These calculated values have been blurred a little, so none is exact.

With exchange and correlation described by approximate DFT-HSE06, the pairing energy ((Cd_Ga-Mg_Ga)[1-] from Cd_Ga[1-] + Mg_Ga[1-] + h⁺, positive if bound) for a Cd substitutional on Ga paired with a Mg substitutional on Ga in gallium(III) phosphide is 0.4 eV.
What does approximate PBE0 give for the pairing energy ((N_O-V_O)[7+] from N_O[5+] + V_O[2+], positive if bound) of a N substitutional on O paired with the O vacancy in A-type lanthana (remark: N_O–v_O(+7) has rearranged away from the named sites; N_O–v_O(+7) may not be converged; the host may rearrange around N_O(+5); N_O(+5) may not be converged; a level of N_O–v_O may be missing)? -1.00 eV.
Here the pairing energy ((Al_Ge-F_O)[0] from Al_Ge[1-] + F_O[1+], positive if bound) for Al on Ge's site next to F on O's site in rutile GeO2 (P42/mnm) is given by approximate DFT-r2SCAN as 0.9 eV.
We consider a B substitutional on Si paired with a B substitutional on Si in α-quartz silicon dioxide, for which the approximate PBE0 pairing energy ((B_Si-B_Si)[2-] from B_Si[1-] + B_Si[1-], positive if bound) is -1.13 eV.
The approximate DFT-r2SCAN value of the pairing energy ((F_O-La_Hf)[2+] from F_O[1+] + La_Hf[1+], positive if bound) for a F substitutional on O paired with a La substitutional on Hf in monoclinic ordered Hf0.5Zr0.5O2 (Pc, #7, ordered mixed crystal) (remark: the host may rearrange around F_O–La_Hf(+2); the host may rearrange around La_Hf(+1)) is 0.25 eV.
Approximate PBE0 puts the pairing energy ((Li_Al-O_N)[1+] from Li_Al[0] + O_N[1+], positive if bound) for a Li substitutional on Al paired with an O substitutional on N in aluminum nitride at about 0.93 eV.
The value we adopt for the approximate PBE0 pairing energy ((Ca_Zr-Sr_Zr)[4-] from Ca_Zr[2-] + Sr_Zr[2-], positive if bound) of a Ca substitutional on Zr paired with a Sr substitutional on Zr in baddeleyite (zirconium dioxide) is about -0.51 eV.
